These calculated values have been blurred a little, so none is exact

approximate r2SCAN predicts that mobile interstitial Sn in charge state +4 in SiC in F-43m (3C) has a hopping barrier for long-range diffusion (in all three dimensions) of 4.7 eV.

approximate HSE06 gives one F atom in place of a host O atom immediately neighbouring H at an interstitial site in C-type Sc2O3 a binding energy (positive if they attract) (F_O(+1) + H_i(+1) → F_O–H_i(+2)) of -0.12 eV.